Rough figures, taken from calculations and perturbed at random

Crystal; Space group; System; Theory; Result
zinc-blende GaP; -; single P vacancy next to the Ga vacancy; approximate HSE06; (0/-2) level measured from the valence band maximum 1.02 eV
InGaZnO4; P2/m; gallium at a zinc site paired with substitutional zinc on the gallium sublattice, an ordered alloy; approximate HSE06; transition level above valence band (+1/0) -0.23 eV